Estimates for ideal, clean interfaces

According to estimated r2SCAN+rVV10, Fd-3m SrPd2(100) on R-3m KLuS2(0001) (remark: this method failed a lab check: work of separation) has a work of separation of 0.98 J/m².
At the estimated r2SCAN+rVV10 level, YCu₅(101̄0) on a NbGe₂(101̄1) substrate shows a work of separation of 2.63 J/m².
According to estimated r2SCAN+rVV10, Cr₅B₃(101) on a Li(111) substrate has a work of separation of 2.68 J/m².
According to estimated r2SCAN+rVV10, Nb₃Pt(100) on an A15 W(111) substrate has a work of separation of 5.33 J/m².